{"formula": "monoclinic RbCrUO6", "sg": "P2_1/c, no. 14", "xc": "ML-r2SCAN+U and PBEsol+U", "static dielectric constant": 10}
{"formula": "monoclinic Sn3CrO6", "sg": "C2/c, no. 15", "xc": "ML-r2SCAN", "static dielectric constant": 15}
{"formula": "monoclinic GaNbVO6", "sg": "Pc, no. 7", "xc": "ML-r2SCAN, with HSE06's ε∞", "static dielectric constant": 55}
{"formula": "NaTlV2B2O10", "sg": "P4/nmm", "xc": "ML-r2SCAN", "static dielectric constant": 11}
{"formula": "triclinic Fe29InO40", "sg": "P-1, no. 2", "xc": "ML-r2SCAN+U and HSE06", "static dielectric constant": 16}
{"formula": "cubic molybdenum tribromide", "sg": "Pm-3m, no. 221", "xc": "ML-r2SCAN+U and HSE06", "static dielectric constant": 5.9}
{"formula": "KAlW2O8", "sg": "P-3m1", "xc": "ML-r2SCAN", "static dielectric constant": 6.1}
{"formula": "monoclinic HgSnS3", "sg": "Cc, no. 9", "xc": "ML-r2SCAN", "static dielectric constant": 14}
{"formula": "SrWNF5", "sg": "Cm", "xc": "ML-HSE06", "static dielectric constant": 7}
{"formula": "Cu2TiF8", "sg": "C2/m", "xc": "ML-r2SCAN and HSE06", "static dielectric constant": 9}
{"formula": "Al4SnTe7", "sg": "Pmn21", "xc": "ML-r2SCANh", "static dielectric constant": 11}
{"formula": "triclinic LiAl(NO4)(OH)", "sg": "P-1, no. 2", "xc": "ML-r2SCAN", "static dielectric constant": 6.0}